Estimated by a model fitted to DFT

ML-predicted r2SCAN+rVV10 gives the monoclinic Pd$_{7}$Se$_{2}$(001)/D022 NbGa$_{3}$(112) interface a work of separation of 2.93 J/m².
ML-predicted r2SCAN+rVV10 predicts that the orthorhombic SrNbO$_{3}$(101)/kagome CoSn(10$\bar{1}$0) interface has a work of separation of 2.11 J/m².
ML-predicted r2SCAN+rVV10 predicts that the bcc Na(110)/tetragonal BiOI(001) interface (remark: this method failed a lab check: work of separation) has a work of separation of 0.51 J/m².
ML-predicted r2SCAN+rVV10 gives I4/mmm ZrH2(101) on F-43m BAs(110) (remark: this method failed a lab check: work of separation) a work of separation of 1.91 J/m².
ML-predicted r2SCAN+rVV10 predicts that the hexagonal Zr(10$\bar{1}$0)/orthorhombic BaBr$_{2}$(001) interface (remark: this method failed a lab check: work of separation) has a work of separation of 0.97 J/m².
ML-predicted r2SCAN+rVV10 predicts that the C15 PrMg$_{2}$(111)/trigonal CaMg$_{2}$Sb$_{2}$(0001) interface (remark: this method failed a lab check: work of separation) has a work of separation of 1.24 J/m².
ML-predicted r2SCAN+rVV10 predicts that the bcc Mo(100)/tetragonal CuGaS$_{2}$(110) interface (remark: this method failed a lab check: work of separation) has a work of separation of 2.84 J/m².
ML-predicted r2SCAN+rVV10 predicts that the hexagonal Ti$_{5}$Si$_{3}$(0001)/monoclinic NbTe$_{2}$(20$\bar{1}$) interface has a work of separation of 2.04 J/m².
ML-predicted r2SCAN+rVV10 gives the tetragonal Ti$_{4}$O$_{5}$(001)/PbFCl-type LaSF(001) interface (remark: this method failed a lab check: work of separation) a work of separation of 1.02 J/m².
ML-predicted r2SCAN+rVV10 gives the cubic ZrN(100)/orthorhombic Bi$_{2}$SiO$_{5}$(100) interface (remark: this method failed a lab check: work of separation) a work of separation of 2.38 J/m².
ML-predicted r2SCAN+rVV10 gives P4/mmm TiAlN2(001) [rock salt (100)] on Pbcn FeAl3Si2(001) a work of separation of 2.58 J/m².
ML-predicted r2SCAN+rVV10 predicts that Fm-3m Na2S(111) on F-43m CuBr(110) has a work of separation of 0.26 J/m².
ML-predicted r2SCAN+rVV10 gives the cubic TiW(111) [bcc (111)]/monoclinic BiO$_{2}$(100) interface (remark: this method failed a lab check: work of separation) a work of separation of 7.62 J/m².
ML-predicted r2SCAN+rVV10 predicts that the fcc Cu(110)/cubic Sr$_{3}$SnO(110) interface has a work of separation of 1.39 J/m².
ML-predicted r2SCAN+rVV10 gives P42/nmc ZrO2(101) on Fm-3m SrF2(111) a work of separation of 0.91 J/m².
ML-predicted r2SCAN+rVV10 gives C2/m Ni3Sn4(20-1) on I41/amd Sn(110) a work of separation of 1.99 J/m².
ML-predicted r2SCAN+rVV10 gives the B2 ErMg(110)/trigonal Zr$_{5}$Te$_{6}$(11$\bar{2}$0) interface a work of separation of 1.88 J/m².
ML-predicted r2SCAN+rVV10 gives the rhombohedral RbSmS$_{2}$(10$\bar{1}$1)/β-YSF(10$\bar{1}$0) interface a work of separation of 0.6 J/m².
ML-predicted r2SCAN+rVV10 predicts that the hexagonal Cd(0001)/trigonal BeF$_{2}$(10$\bar{1}$0) interface (remark: this method failed a lab check: work of separation) has a work of separation of 0.42 J/m².
ML-predicted r2SCAN+rVV10 gives the hexagonal NbAu$_{2}$(11$\bar{2}$0)/cubic Mo$_{3}$Ge(100) interface a work of separation of 3.81 J/m².
ML-predicted r2SCAN+rVV10 predicts that the tetragonal CoPt(001)/hexagonal TiB$_{2}$(10$\bar{1}$1) interface has a work of separation of 4.51 J/m².
ML-predicted r2SCAN+rVV10 predicts that the tetragonal Nb$_{3}$Si(110)/orthorhombic ScAlO$_{3}$(001) interface (remark: this method failed a lab check: work of separation) has a work of separation of 2.37 J/m².
ML-predicted r2SCAN+rVV10 gives the cubic Nb$_{3}$Pt(110)/cubic InAs(110) interface (remark: this method failed a lab check: work of separation) a work of separation of 2.81 J/m².
ML-predicted r2SCAN+rVV10 gives I4/m Nb5Te4(100) on Pm-3m FeRh(110) a work of separation of 1.01 J/m².
ML-predicted r2SCAN+rVV10 gives the TaN(11$\bar{2}$0) [P$\bar{6}$2m]/orthorhombic Te$_{2}$SO$_{7}$(010) interface (remark: this method failed a lab check: work of separation) a work of separation of 0.4 J/m².
ML-predicted r2SCAN+rVV10 gives I4/mcm CoSn2(110) on P212121 BeO2H2(101) (remark: this method failed a lab check: work of separation) a work of separation of 0.43 J/m².
ML-predicted r2SCAN+rVV10 gives the cubic LaCd(100)/orthorhombic Ir$_{2}$Si(001) interface a work of separation of 3.98 J/m².
ML-predicted r2SCAN+rVV10 gives the D03 Fe$_{3}$Al(100)/tetragonal Cu$_{2}$S(101) interface (remark: this method failed a lab check: work of separation) a work of separation of 2.7 J/m².
ML-predicted r2SCAN+rVV10 gives I4/mmm TiGa3(112) on P6222 CrSi2(10-10) (remark: this method failed a lab check: work of separation) a work of separation of 3.02 J/m².
ML-predicted r2SCAN+rVV10 predicts that the tetragonal NbP(001)/rhombohedral RbNdSe$_{2}$(10$\bar{1}$1) interface (remark: this method failed a lab check: work of separation) has a work of separation of 1.27 J/m².
ML-predicted r2SCAN+rVV10 predicts that the trigonal BaSb$_{2}$O$_{6}$(11$\bar{2}$0)/orthorhombic Sn$_{2}$S$_{3}$(001) interface has a work of separation of 0.36 J/m².
ML-predicted r2SCAN+rVV10 gives the tetragonal BaCu$_{2}$O$_{2}$(001)/cubic KCl(100) interface a work of separation of 0.39 J/m².